Machine-learning estimates, not calculations

Crystal	Space group	System	Theory	Result
o-HfO2	Pca21, no. 29	Nb-Sc pair (NbHf–ScHf)	ML-HSE06	binding energy (positive if they attract) (Nb_Hf(+1) + Sc_Hf(-1) → Nb_Hf–Sc_Hf(0)) 0.26 eV
cubic Y2O3	-	Zn-H pair (Zn_Y–H_i)	ML-estimated HSE06	binding energy (positive if they attract) (Zn_Y(-1) + H_i(-1) → Zn_Y–H_i(-2)) -0.03 eV
theta-Al2O3	-	Si-Cu pair (Si_Al–Cu_i)	ML-predicted HSE06	binding energy (positive if they attract) (Si_Al(+1) + Cu_i(+2) → Si_Al–Cu_i(+3)) -0.97 eV
β-Ga2O3	C2/m, no. 12	S-Cu pair (S_O–Cu_i)	ML-estimated HSE06	binding energy (positive if they attract) (S_O(0) + Cu_i(-1) → S_O–Cu_i(-1)) 0.43 eV